Machine-learning estimates, not calculations

At the ML-predicted r2SCAN+rVV10 level, orthorhombic IrSi (010) on a face-centered cubic Pt (100) substrate shows a work of interfacial separation of 4.27 J m-2.
According to ML-predicted r2SCAN+rVV10, NbIr(101) (P4/mmm) grown on RbLaS₂(0001) (R3̄m) (remark: this method failed a lab check: work of separation) has a work of interfacial separation of 0.28 J m-2.
At the ML-predicted r2SCAN+rVV10 level, Fd-3m ZrW2(111) on P63/mmc Ti3AlC2(0001) shows a work of interfacial separation of 5.57 J m-2.
At the ML-predicted r2SCAN+rVV10 level, orthorhombic Ba$_2$PdF$_6$ (100) on a cubic ZnTe (100) substrate shows a work of interfacial separation of 0.92 J m-2.